Rough figures, taken from calculations and perturbed at random

## ferroelectric orthorhombic hafnia, Sc–Si complex (ScHf–SiHf)
approximate HSE results
remark: the host may rearrange around Sc_Hf–Si_Hf(+1)
binding energy (positive if they attract) (Sc_Hf(0) + Si_Hf(+1) → Sc_Hf–Si_Hf(+1)): 0.13 eV